A fitted model's guesses for known or invented materials (not calculations).

compound & functional & remark & effective work function (EWF) [eV] \\
\hline
Ga3Cu/HfO2 gate stack & ML-r2SCAN & a learned potential made the glass; this method failed a lab check & 3.88 \\
largely disordered ReTl/HfO2 gate stack, with 4.5 interfacial O atoms per nm² & ML-r2SCAN & a learned potential made the glass; this method failed a lab check & 4.72 \\